1. BaB4S7 [Pmn21]: ML-r²SCAN+rVV10 and PBEsol low-frequency dielectric constant 10.0
2. orthorhombic barium orthotitanate (Ba$_{2}$TiO$_{4}$) [#42]: ML-DFT-r2SCAN low-frequency dielectric constant 34.6
3. NaBaAlWO6 [P21/c]: ML-r²SCAN0 low-frequency dielectric constant 18.2
4. tetragonal ZnFeSi$_{4}$O$_{10}$ [#130]: ML-r²SCAN+U, with HSE06's ε∞ low-frequency dielectric constant 5.28
5. monoclinic Zn$_{2}$Si$_{5}$Se$_{12}$ [#13]: ML-DFT-r2SCAN low-frequency dielectric constant 7.5
6. CsLiMnCl4 [Pmc21]: ML-r²SCAN+U and HSE06 low-frequency dielectric constant 7.5
7. monoclinic cadmium pyroarsenate (Cd$_{2}$As$_{2}$O$_{7}$) [#15]: ML-DFT (LDA) low-frequency dielectric constant 9.4
8. orthorhombic HfSi$_{7}$O$_{16}$ [#71]: ML-DFT-HSE06 low-frequency dielectric constant 13.0
9. monoclinic Cs$_{3}$KV$_{6}$S$_{6}$O$_{31}$ [#14]: ML-r²SCAN+U, with HSE06's ε∞ low-frequency dielectric constant 7.9
10. Cs2O [Fm-3m]: ML-DFT-r2SCAN low-frequency dielectric constant 12.9
11. CaAl2O4 [P21/c]: ML-r²SCANh low-frequency dielectric constant 9.3
12. In2GaAlP4 [I-42m]: ML-DFT-r2SCAN low-frequency dielectric constant 11.5
13. trigonal BeSn$_{4}$B$_{2}$Te$_{6}$Se [#156]: ML-r²SCANh low-frequency dielectric constant 30.0
14. FeO3 [I222]: ML-r²SCAN+U and HSE06 low-frequency dielectric constant 9.8
15. trigonal barium zincate (BaZnO$_{2}$) [#152]: ML-HSEsol low-frequency dielectric constant 13.3
16. triclinic MgNi$_{9}$O$_{10}$ [#2]: ML-r²SCAN+U and HSE06 low-frequency dielectric constant 11.5
17. Ag2ThF6 [#71]: ML-DFT-r2SCAN low-frequency dielectric constant 10.6
18. monoclinic Y$_{2}$FeAlO$_{6}$ [#14]: ML-r²SCAN+U and HSE06 low-frequency dielectric constant 19.8
19. tetragonal BiAlO$_{3}$ [#96]: ML-r²SCAN0 low-frequency dielectric constant 22.8
20. hexagonal Y$_{3}$WO$_{6}$Cl$_{3}$ [#176]: ML-DFT-r2SCAN low-frequency dielectric constant 16.9
21. trigonal ZnCuBi$_{4}$S$_{4}$O$_{4}$ [#156]: ML-r²SCAN+U and HSE06 low-frequency dielectric constant 47.9
22. CdAu2SnS4 [P2/c]: ML-HSE06+D3 low-frequency dielectric constant 10.5
23. GdCuCr4S8 [F-43m]: ML-DFT-r2SCAN low-frequency dielectric constant 13.1
24. monoclinic Cd$_{2}$Hf$_{3}$O$_{8}$ [#12]: ML-r²SCAN0 low-frequency dielectric constant 14.8
25. Y8AuIn7O24 [P-1]: ML-DFT-r2SCAN low-frequency dielectric constant 19.1
26. trigonal TaSbO$_{5}$ [#143]: ML-r²SCAN and PBEsol+U low-frequency dielectric constant 19.9
27. Y2BiIrO8 [Cmmm]: ML-r²SCAN and HSE06 low-frequency dielectric constant 19.1
28. trigonal MnCrZrO$_{7}$ [#147]: ML-r²SCAN+U, with HSE06's ε∞ low-frequency dielectric constant 14.2
29. monoclinic Tl$_{2}$MgSiO$_{4}$ [#7]: ML-DFT-r2SCAN low-frequency dielectric constant 16.6
30. trigonal Sr$_{3}$Mg$_{2}$Cu$_{2}$Se$_{4}$ [#164]: ML-r²SCAN and r²SCAN+rVV10 low-frequency dielectric constant 11.8
31. tetragonal Rb$_{2}$NiO$_{2}$ [#139]: ML-r²SCAN+U and HSE06 low-frequency dielectric constant 6.38
32. Ti7V8BO28 [P1]: ML-r²SCAN+U, with HSE06's ε∞ low-frequency dielectric constant 15.4